Machine-learning estimates for materials that may not exist (not first-principles results).

Task: estimate the ML-r2SCAN+rVV10 result for Fm-3m Cu(100) on C2/m CoGe(100).
Answer: shortest interatomic distance across the interface 2.34 Å

Task: estimate the ML-r2SCAN+rVV10 result for a film of La₂Zr₂O₇(110) on SrNb₂O₆(010).
Answer: shortest interatomic distance across the interface 1.99 Å

Task: estimate the ML-r2SCAN+rVV10 result for Pm-3m TiIr3(111) on P21/c WO2(10-1), fit 2.
Answer: shortest interatomic distance across the interface 1.93 Å

Task: estimate the ML-r2SCAN+rVV10 result for a film of Mo(111) on Ru(0001).
Answer: shortest interatomic distance across the interface 2.50 Å

Task: estimate the ML-r2SCAN+rVV10 result for a film of MnTiO₃(0001) on CaP(101̄0).
Answer: shortest interatomic distance across the interface 2.29 Å

Q: What does ML-r2SCAN+rVV10 give for a film of As₂O₅(100) on ZnSnSb₂(100)?
A: The shortest interatomic distance across the interface is 1.85 Å.

Q: What does ML-r2SCAN+rVV10 give for a film of NbO(100) on tetragonal YSi₂(001)?
A: The shortest interatomic distance across the interface is 2.48 Å.

Q: What does ML-r2SCAN+rVV10 give for Cmc21 SrBi2Ta2O9(100) on C2221 BaNb2O6(001), fit 2?
A: The shortest interatomic distance across the interface is 2.05 Å.

Q: What does ML-r2SCAN+rVV10 give for a film of Pt₂Ge₃(100) on ZnSe(110)?
A: The shortest interatomic distance across the interface is 2.43 Å.

Task: estimate the ML-r2SCAN+rVV10 result for a film of Dy₂O₂Te(103) on Ge(110).
Answer: shortest interatomic distance across the interface 1.99 Å

Q: What does ML-r2SCAN+rVV10 give for a film of Ba₃As₁₄(001) on SnSe(100) [Pnma]?
A: The shortest interatomic distance across the interface is 3.07 Å.

Task: estimate the ML-r2SCAN+rVV10 result for a film of YSe(100) on Ca₂SnO₄(010).
Answer: shortest interatomic distance across the interface 2.05 Å